Estimates, from a fitted model

For each compound: ML-estimated fundamental band gap [electron volts]; ML-estimated Debye temperature [K]; ML-estimated volume per atom [Å³]; ML-estimated modulus of elasticity [GPa]
Zn2.9Cu0.1Ti2O5F4: 3.52 480 11.17 142
C12H15TeSe2: 2.41 220 11.41 13.1
BaAg0.1Cu1.9SnSe4: 1.59 210 26.4 52
Mg0.4Ca1.6GeO4: 5.46 500 13.32 124
ScP2Ag4NO7: 2.65 310 12.94 78
K0.9Cs0.1ScSe2 (potassium cesium scandium selenide): 2.33 270 26.3 66
hexagonal Mg0.92Zn0.08S (magnesium zinc sulfide) (P6_3/mmc): 4.80 500 17.69 115
Fe2S3 (iron(III) sulfide): 0.82 380 15.86 95
Fe2GdO4Cl: 1.81 370 13.99 108
MnIn2SrO5: 2.22 380 13.20 147
Cd3As1.6P0.4: 0.12 190 24.7 56
orthorhombic CaNb2S6 (calcium niobium sulfide) (Pbcn): 1.41 280 21.8 57
Nd1.7La0.3Zr2O7: 4.88 510 13.93 217
BiSe3 (bismuth selenide): 0.72 160 27.1 36.5
Ga0.7Sb1.3Te0.3: 0.49 230 29.8 61
Tb(AlS2)3: 2.86 350 20.6 78
Mo0.46W0.54S2 (molybdenum tungsten sulfide): 2.02 280 17.76 99
Hg0.02Pb0.98O: 2.26 160 19.64 41.9
K2Hg3(B4S7)4: 2.65 250 19.60 37.3
FeS2O5Br (P21/c): 3.16 270 16.43 37.1
CaLiSb: 1.36 300 24.5 69
Nd12GaAgAu6O29: 2.37 330 14.38 138
Ba3Nb2S9: 1.95 240 25.3 51
K3PrI6 (potassium praseodymium iodide): 3.56 110 44.8 14.4